A fitted model's guesses (not calculations):

crystal  space group  theory  remark  result
intermetallic Ba11Sr6Ag9  R-3m  ML-DFT (r2SCAN)  -  bulk modulus 15.7 GPa
Rb2MgPuSe4  P2/m  ML-r²SCAN+rVV10  -  estimated band gap 0.57 eV
BaZnOS(010) on a zinc-blende BN(100) substrate  -  ML-r²SCAN+rVV10 with HSE06 band edges  -  valence offset (film less substrate) -0.27 eV
intermetallic Ba3Ca2Mg7  R-3m  ML-DFT (r2SCAN)  -  plasma frequency 2.91 eV
film of Cu2SnTe3(010) on BeTe(110), coincidence cell 2  -  ML-r²SCAN+rVV10 with HSE06 band edges  this method failed a lab check  electron barrier 1.57 eV
Cu(111) deposited on La2SiO5(100)  -  ML-r²SCAN+rVV10 with HSE06 band edges  -  electron barrier 2.85 eV
Dy2S3  Fddd  ML-r²SCAN and r²SCAN+rVV10  -  static dielectric constant 14.2
intermetallic Ti3W5  I4/mmm  ML-DFT (r2SCAN)  -  formation energy -0.01 eV per atom